Throughout this document, values are a machine-learned model's estimates of what the named functional would produce, not calculations or measurements. Some random noise has been added.

For the complex formed when one Zr atom in an interstitial position joins a monovacancy with four Sn substituted in its first shell in diamond-cubic Ge (Fd-3m) (remark: all defects neutral), the ML-estimated hybrid DFT (HSE06) binding energy of the added interstitial is 1.8 eV.
Density functional theory with ML-estimated hybrid DFT (HSE06) puts the pairing energy (positive if bound) for neutral defects for the Cu_Ge-W_Ge complex in diamond-cubic Ge (Fd-3m) at 0.9 eV.
At the ML-estimated hybrid DFT (HSE06) level, the binding energy for neutral defects (energy cost of separating the pair) for Al$_\text{Si}$-Y$_\text{Si}$ in diamond cubic silicon (Fd$\bar{3}$m) is about 1.4 eV.
What does ML-estimated hybrid DFT (HSE06) give for the binding energy (positive if they attract) (between neutral defects) of the Ru_Si–In_Si center in Si-I? 0.2 eV.
